# Properties predicted by machine learning for materials that may not exist (not simulated directly)

Calculations on O-terminated diamond(111) with a NbSi2 overlayer with ML-r²SCAN with HSE06 band edges (remark: this method failed a lab check) yield a Schottky barrier height for electrons of 2.79 eV.
Calculations on a substitutional Hf impurity at the La site in SrLaSbSe in #160 with ML-DD-RSH-CAM (remark: further charges may be stable) yield a charge-state transition level (+/0) referenced to the VBM of 0.90 eV.
Calculations on NiAl2O4 in Pnma with ML-DFT-r2SCAN yield a mean linear CTE at 300 K of 7.5 ×10⁻⁶ K⁻¹.
Calculations on trigonal BaMg2P2(10-11) on a rhombohedral LaAlO3(11-20) substrate with ML-r²SCAN+rVV10 with HSE06 band edges yield a VBM of the film relative to the substrate of 3.25 eV.
With ML-DFT-r2SCAN, we obtain for Hf6Zn6In2GaSi3 in #6 an enthalpy of formation of -0.42 eV per atom.
With ML-DFT-r2SCAN, we obtain for Sr13Hf3BeGe10O40 in #10 an enthalpy of formation of -2.78 eV per atom.
Calculations on wolframite-type NiWO4(010) deposited on trigonal SrMg2As2(10-11) with ML-r²SCAN+rVV10 (remark: this method failed a lab check) yield a work of separation of 0.89 J/m^2.
Calculations on Ni(001) on Ta2O5(111) (B-type pentoxide structure) with ML-r²SCAN+rVV10 with HSE06 band edges yield a Schottky barrier height for electrons of 1.11 eV.